A fitted model's guesses for possibly hypothetical materials

We ran ML-r2SCAN+rVV10 on Cs2Ru(NH2)6 (space group P-3) and found that its mean phonon frequency is 1107 cm-1. We ran ML-r2SCAN on monoclinic Ga2S6Sr7 (space group C2/m) and found that its mean phonon frequency is 148 cm-1. When tetragonal EuKNaNbO5 (space group P4/nmm) is calculated with ML-r2SCAN, the mean phonon frequency is 306 cm-1. When tetragonal BeMgSe2 (space group I-42d) is calculated with ML-r2SCAN, the mean phonon frequency is 250 cm-1. We ran ML-r2SCAN on tetragonal F4HgSr (space group I4/mcm) and found that its mean phonon frequency is 202 cm-1. When triclinic Br4Cl6F2Si3 (space group P1) is calculated with ML-r2SCAN+rVV10, the mean phonon frequency is 236 cm-1. When orthorhombic Bi4CuHfRbSe9 (space group Cmmm) is calculated with ML-r2SCAN+rVV10, the mean phonon frequency is 104 cm-1. We ran ML-r2SCAN on tetragonal Al4MnS8Zn (space group P-4) and found that its mean phonon frequency is 265 cm-1. We ran ML-r2SCAN+U on rhombohedral La2NiO6Pb (space group R-3) and found that its mean phonon frequency is 274 cm-1. We ran ML-r2SCAN on triclinic Ba3RhSe5 (space group P-1) and found that its mean phonon frequency is 112 cm-1. When orthorhombic CsGe4K2Li (space group Pnma) is calculated with ML-r2SCAN, the mean phonon frequency is 131 cm-1. When hexagonal CuInSm (space group P-62m) is calculated with ML-r2SCAN, the mean phonon frequency is 111 cm-1.